Approximate values from a learned model for materials that may not exist (not calculations).

Calculations on tetragonal Mg3Pd2Cu in P4/mmm, No. 123 with ML-r²SCAN yield a shear wave velocity of 2.26 km s⁻¹. With ML-r²SCAN, we obtain for YRhIr2B in Pmm2 a shear wave velocity of 2.73 km s⁻¹. Calculations on Ca12Mg3Fe in P4/mmm with ML-r²SCAN yield a shear wave velocity of 2.47 km s⁻¹. With ML-r²SCAN, we obtain for trigonal Ca2Co3NiSb3Ir in P3m1, No. 156 a shear wave velocity of 2.37 km s⁻¹. With ML-r²SCAN, we obtain for TaCo2P in P4/mmm a shear wave velocity of 3.38 km s⁻¹. With ML-r²SCAN, we obtain for tetragonal Ti8Zn3Ga3Pt6 in P4/mbm, No. 127 a shear wave velocity of 2.57 km s⁻¹. With ML-r²SCAN, we obtain for TiRh4Co5 in P4/mmm a shear wave velocity of 3.04 km s⁻¹. With ML-r2SCAN+rVV10, we obtain for monoclinic Ba16Ca7CdB16As28P4 in P21/c, No. 14 a shear wave velocity of 2.30 km s⁻¹.